Estimates from a network trained on simulations for real and hypothetical materials (not simulated directly)

formula, symmetry, system, functional, remark, result
"crystalline TaYN2–amorphous Al2O3 interface, interfacial oxygen 2 nm⁻²", -, -, ML-r2SCAN meta-GGA, a learned potential made the glass; this method failed a lab check, effective work function 3.80 eV
amorphous Ge45Ga13Sb9S33, -, -, ML-HSE06 hybrid DFT, a learned potential made the glass, predicted Eg (without band tails) 1.70 eV
SrO(O2), C2/m, -, ML-r²SCAN+rVV10, without LO-TO splitting, top zone-centre optical mode 1062 cm-1
Ba3CuTa2O9, "C2/m, #12", -, ML-r2SCAN meta-GGA, -, effective mass of a hole (m*h) 2.09 m0
Ba3AuN, "P21/m, #11", -, ML-r²SCAN+rVV10, -, rigidity modulus 7.7 GPa
IrGa, P213, -, ML-r2SCAN meta-GGA, -, electron-phonon resistivity at 300 K 47 μΩ·cm
Ni3P4, R-3m, -, ML-r²SCAN+rVV10, -, predicted band-gap energy 0.00 eV
LiNiInF6, "P42nm, #102", -, ML-r²SCAN+U, -, effective mass of a hole (m*h) 16.5 m0
Sc3ZrC4, Pm-3m, -, ML-r2SCAN meta-GGA, -, ΔEf -0.56 eV per atom
Sc2S3, P-1, "Zn on Sc's site, in the growth that favours it most", ML-r²SCAN with HSE06 band edges, further charges may be stable, formation energy with the Fermi level at midgap 0.93 eV
Cs5Sb4Te4, "P3, #143", -, ML-r²SCAN and r²SCAN+rVV10, -, ε∞ 5.44
ZrSiO4, I41/amd, "Si and Zr on each other's sites, charge: 0", ML-r2SCAN meta-GGA, -, defect formation energy E_form of a closely spaced antisite pair 7.99 eV